However they are worded, all statements below give machine-learned estimates of the named method's results, not calculations or measurements. Some random noise has been added.

Turning to interstitial Ni next to interstitial Pd in diamond cubic Si (Fd-3m), the ML-HSE binding energy (positive if they attract) (between neutral defects) amounts to 0.94 eV.
The work of separation after relaxation that ML-r2SCAN+rVV10 assigns to nickel (001) bonded to lithium gallate (010) with nitrogen at 1/3 monolayer coverage in between (remark: this method failed a lab check: a work of adhesion's change between two substrates) is about 0.9 J/m².
Based on ML-r²SCAN, the best-site segregation energy for an extra chlorine atom between lattice sites at an interface site in the Hf5Si3/silicon (111) stack (remark: an idealized interface) is estimated at about -2.7 eV.
Property: binding energy (positive if they attract) (between neutral defects); system: Pd_In-N_i in bixbyite diindium trioxide (Ia-3); ML-HSE value: about 1.1 eV.
The ML-HSE result for the trap binding energy (last interstitial only, all species neutral, positive if trapped) of palladium at an interstitial site added to a vacancy decorated with two B on adjacent substitutional sites in Si is about 4.0 eV.
